Surrogate-model predictions

ML-HSE06 run on bixbyite Y2O3, Ca at an Y site paired with S in place of one O atom finished: binding energy of the pair in charge state +5 = 1.7 eV